Formula	Method	Remark	n-type barrier height [eV]
NbAu2 on AlGaN2(10-10)	ML-r2SCAN with HSE06 band edges	this method failed a lab check	1.55